Estimated by a model fitted to DFT

PbS (110)/Th2N2Te (103) junction by ML-r²SCAN+rVV10 => work of separation 0.7 J/m²
YGe (010)/Ni3S2 (10-11) junction by ML-r²SCAN+rVV10 => work of separation 2 J/m²
LaPb3 (100)/Na2HgO2 (001) junction by ML-r²SCAN+rVV10 (remark: this method failed a lab check: work of separation) => work of separation 1.2 J/m²
TiC (100)/LaPb3 (110) junction by ML-r²SCAN+rVV10 => work of separation 1.3 J/m²